# ML estimates for materials that may not exist (not first-principles results)

ML-r2SCAN shifted to the HSE06 gap gives SnPdSe8 [P-1] a refractive index along the c axis at 589 nm of 3.95.
ML-r2SCAN+U shifted to the HSE06 gap predicts that SmCoO3 [P212121] has a refractive index along the c axis at 589 nm of 2.50.
ML-r2SCAN+U shifted to the HSE06 gap gives Al3 Co3 La1 Lu2 O12 [P3m1] a refractive index along the c axis at 589 nm of 1.98.
ML-r2SCAN shifted to the HSE06 gap gives the calcium ruthenium oxide Ca3RuO5 [P21/c] a refractive index along the c axis at 589 nm of 2.32.
ML-r2SCAN+rVV10 shifted to the HSE06 gap gives C4H16Br2N8NiS4 [I4] a refractive index along the c axis at 589 nm of 1.81.
ML-r2SCAN+rVV10 shifted to the HSE06 gap predicts that the strontium tin telluride SrSn4Te5 [C2/m] has a refractive index along the c axis at 589 nm of 5.14.
ML-r2SCAN+U shifted to the HSE06 gap gives Co1 Ga1 O6 Se1 [P42nm] a refractive index along the c axis at 589 nm of 2.33.
ML-r2SCAN+rVV10 shifted to the HSE06 gap predicts that the potassium thallium calcium chloride KTlCaCl6 [P312] has a refractive index along the c axis at 589 nm of 1.76.